To the reader: each result here is what a machine-learned model estimates the named functional would give, not a calculation or measurement. Some random noise has been added.

In the case of the dopant-decorated vacancy NC3V in Si (Fd-3m), the total binding energy (neutral cluster relative to all its separate neutral parts, positive if bound) from surrogate HSE06 is 4.5 eV.
If you need the bulk-to-interface segregation energy for a single Ag interstitial at the buried interface of SrSi (relaxed from COD 1538529)-covered SiGe(110) (remark: an idealized interface), surrogate r2SCAN gives -2.76 eV.
In this work, the interface segregation energy (referenced to the dopant inside the semiconductor, negative if the best interface site attracts it) for Mg at a site normally held by Ge where Ag meets Ge(111) (remark: an idealized interface) at the surrogate r2SCAN level is -0.6 eV.
Going by surrogate r2SCAN, the solute segregation energy (energy with the dopant at its preferred interface site less that with it in the semiconductor) for substitutional B at the interface between Zr5Ge3 and Si(111) (remark: an idealized interface) should be about -1.5 eV.
Note on the Pd(001)/VB(101) (CrB structure) junction incorporating Ti at a dose of 7.4e14 cm^-2 (remark: this method has passed no lab check, and failed one on pairs that react): relaxed work of separation with surrogate r2SCAN+rVV10 is 4.0 J/m2.
Within the surrogate HSE06 approximation, the defect-defect binding energy for a single Na atom replacing Ge and one Cd atom in place of a host Si atom in adjacent positions in the SiGe, ordered as zinc blende (the real alloy is random) lattice (remark: all defects neutral) takes the value 1.3 eV.
Evaluating the defect-pair binding energy (all species neutral, positive for attraction) for a pair of adjacent defects in GaP comprising Li at an interstitial site and an interstitial S atom with surrogate HSE06 gives 1.53 eV.
Evaluating the binding energy (drop in energy from two distant neutral defects to one neutral pair) for the first-neighbour pair formed by one N atom in an interstitial position and C occupying one F site in fluorite CaF2 with surrogate HSE06 gives 7.93 eV.
With exchange and correlation described by surrogate HSE06, the total complex binding energy (summed formation energies of the neutral constituents minus that of the neutral cluster) for a vacant site bordered by one Ga and three S in substitutional positions in germanium is 6.95 eV.
When the nearest-neighbour configuration of the Ge_Ga substitutional defect and one vanadium atom in an interstitial position in GaSb (F-43m) is treated with surrogate HSE06, the neutral complex binding energy is 0.18 eV.
Here the complex binding energy (sum of the two neutral formation energies minus that of the neutral pair) for a single F interstitial and an interstitial Ti atom on neighbouring sites in Ge is given by surrogate HSE06 as 1.90 eV.
Based on surrogate HSE06, the pairwise binding energy for a single Y atom replacing Ca and Au occupying one Ca site on neighbouring sites in fluorite CaF2 (remark: all defects neutral) is estimated at 6.3 eV.
For a system consisting of a complex of Sr occupying one B site and one Fe atom in place of a host B atom at nearest-neighbour separation in cubic BN, the surrogate HSE06 defect-pair binding energy (all species neutral, positive for attraction) is about 0.3 eV.
Based on surrogate HSE06, the interstitial trapping energy for a single Na interstitial attached to a vacancy whose nearest neighbours include four Se in germanium (remark: all defects neutral) is estimated at about 1.9 eV.
For the relaxed film-substrate work of separation of an overlayer of Hf(0001) on Hf-ended aluminium diboride-type HfB2(0001) with O impurities at 3.4e14 cm⁻² at the buried interface (remark: this method has passed no lab check, and failed one on pairs that react), surrogate r2SCAN+rVV10 yields 3.5 J/m².
In this work, the defect-defect binding energy for an added vanadium atom on top of the layer and substitutional Sb on the Mo site on neighbouring sites in monolayer MoS2 (remark: all defects neutral) at the surrogate HSE06 level is 3.04 eV.
